Machine-learning estimates, not calculations

Within ML-r²SCAN+rVV10, tetragonal CuAu(101) grown on trigonal ZrS₂(0001) (remark: this method failed a lab check: work of separation) is found to have a separation work of 0.82 J/m².

Within ML-r²SCAN+rVV10, Hf(0001) on La-ended La2SiO5(010) (X1 oxyorthosilicate structure) (remark: this method failed a lab check: a work of adhesion's change between two substrates) is found to have an ideal work of separation (W_sep) of 1.86 J/m².

C15 ZrW₂(110) grown on fcc Th(110) was studied in ML-r²SCAN+rVV10, where its separation work equals 3.74 J/m².

NaTl-type LiGa(110) grown on fcc Cu(110) was studied in ML-r²SCAN+rVV10, where its separation work equals 2.65 J/m².

Within ML-r²SCAN+rVV10, P-3m1 PtSe2(0001) on Fd-3m Si(100) (remark: this method failed a lab check: work of separation) is found to have a separation work of 1.03 J/m².

cubic KZnF₃(100) grown on orthorhombic Bi₂O₂S(011) was studied in ML-r²SCAN+rVV10, where its separation work equals 0.75 J/m².

Within ML-r²SCAN+rVV10, fcc Pd(110) grown on tetragonal Zr₅Te₄(100) is found to have a separation work of 3.19 J/m².

rhombohedral Sb₂Te₃(0001) grown on hexagonal CdSe(0001)B was studied in ML-r²SCAN+rVV10, where its separation work equals 0.39 J/m².